Surrogate-model predictions for materials that may not exist (not simulated directly)

| formula | space group | system | theory | remark | result |
|---|---|---|---|---|---|
| GaZn6Ag5 | #71 | Zn and Ag on each other's sites, charge: 0 | ML-r2SCAN | - | site-exchange energy for two neighboring atoms 0.0 eV |
| HgBi2Se4 | #12 | V(Bi) defect, Δμ at the growth limit of lowest defect ΔH_f | ML-r2SCAN with HSE06 band edges | further charges may be stable | defect formation energy at mid-gap 1.1 eV |
| Mo7MnCa2Sr5NaO32 | #81 | - | ML-r2SCAN+rVV10 | - | hole effective mass 13 m_0 |
| Ta2Ru5GaB2 | P4/mbm | (401) surface | ML-r2SCAN | - | γ_surf 2.9 J m⁻² |
| InAs/Al0.5Ga0.5As0.4375Sb0.5625 heterojunction on InAs(001) | - | - | ML-HSE06 + SOC | this method failed a lab check | barrier height for holes going from InAs to Al0.5Ga0.5As0.4375Sb0.5625 -0.3 eV |
| C12H9Br3N2Zn | #2 | - | ML-r2SCAN+rVV10 | - | modulus of rigidity 5 GPa |
| VTi3C2Sb2(0001) | #156 | - | ML-RPBE | - | sulfur adsorption energy calculated with the RPBE functional -2.1 eV |
| CoTi2Si2 | #127 | - | ML-r2SCAN | - | bulk modulus B 168 GPa |
| Co(0001)/α-In2Se3 monolayer (tetrahedral In down) junction | - | - | ML-r2SCAN+rVV10 | - | unrelaxed W_sep 2.0 J m⁻² |
| Ca6AlIr2O12 | C2/m | - | ML-r2SCAN | without LO-TO splitting | highest phonon wavenumber at q = 0 (without LO–TO splitting) 784 cm⁻¹ |
| ReCoNi12Zn2 | P4/mmm | (112) surface | ML-r2SCAN | - | workfunction 5.0 eV |
| TiMgTeS6 | #163 | - | ML-HSE06 | - | predicted VBM–CBM gap 1.1 eV |